Note: every value here is a machine-learned estimate of the named method's result; none was calculated or measured. Some random noise has been added.

Method: estimated HSE06; property: capture energy (drop in energy on adding one neutral interstitial to the neutral cluster); structure: a monovacancy with two Te substituted in its first shell in Ge with the O_i defect attached; value: 2.0 eV.
Checked the estimated HSE06 interstitial-to-cluster binding energy for one Li atom in an interstitial position held at a vacant site bordered by two P in substitutional positions in germanium (remark: all defects neutral) and got 2.3 eV.
The minimum segregation energy (interface minus semiconductor interior, at the most favourable site) for one N atom in place of a host Si atom at the buried interface of IrO2-covered SiGe(001) (remark: an idealized interface), according to estimated r2SCAN, is about -1.97 eV.
According to estimated HSE06, the defect-pair binding energy for substitutional Si on the Ti site as a nearest neighbour of the Cl_i defect in anatase TiO2 (remark: all defects neutral) equals 0.1 eV.
What does estimated HSE06 give for the stepwise interstitial binding energy of the Ru_i defect attached to a single Ga4V defect in silicon (remark: all defects neutral)? 1.8 eV.
For reference, the estimated r2SCAN segregation energy (final minus initial energy as the dopant leaves the semiconductor interior for the best interface site) for an interface between TaGe2 and Ge(110) containing an extra Zn atom between lattice sites (remark: an idealized interface) is about -1.9 eV.
Note that the estimated r2SCAN+rVV10 relaxed separation work (lower of the values for leaving the impurity on the film or on the substrate) for the Au(111)/C49-type TiSi2(111) interface after the addition of N at 1/3 monolayer coverage (remark: this method has passed no lab check, and failed one on pairs that react) is about 1.79 J/m².
Estimated HSE06 predicts the neutral-pair binding energy (positive when the pair is more stable than its separate neutral parts) for an extra Cr atom between lattice sites and a single N atom replacing O on neighbouring sites in bixbyite In2O3 to be 3.7 eV.
At the estimated HSE06 level, the pair binding strength (energy by which the neutral pair lies below its separate neutral constituents) for As on a host lattice site with Sr substituting for Si as its nearest neighbour in silicon is 2.3 eV.
Note that the estimated r2SCAN+rVV10 separation energy per unit area (after relaxation, impurity kept on the side that minimizes the energy) for Ga(010) deposited over 2.7e14 atoms/cm² of F on ThO2(110) (fluorite structure) (remark: this method failed a lab check: a work of adhesion's change between two substrates) is 1.41 J/m2.
Estimated binding energy (separated minus paired, all defects neutral) for ZnTe with one Y atom in place of a host Zn atom sitting right next to S at a site normally held by Te (estimated HSE06): 1.0 eV.
Density functional theory with estimated HSE06 puts the pair binding energy (energy of the isolated neutral defects minus that of the neutral pair) for a pair of adjacent defects in cubic BN comprising a single B interstitial and the Co_B substitutional defect at 1.76 eV.
Modelling a single N interstitial and substitutional Hf on the Ge site on neighbouring sites in rutile GeO2 with estimated HSE06, one finds that the neutral binding energy (referenced to the two isolated neutral defects, positive if pairing is favoured) is 0.51 eV.
Density functional theory with estimated HSE06 puts the neutral-pair binding energy for the Re_Ge substitutional defect as a nearest neighbour of B substituting for Si in SiGe at 0.3 eV.
In the case of the Nb(110)/tetragonal zirconia-type HfO2(101) junction incorporating Cl at an areal density of 4.5 nm^-2 (remark: not checked against measurements), the relaxed film-substrate work of separation from estimated r2SCAN is 0.1 J/m2.
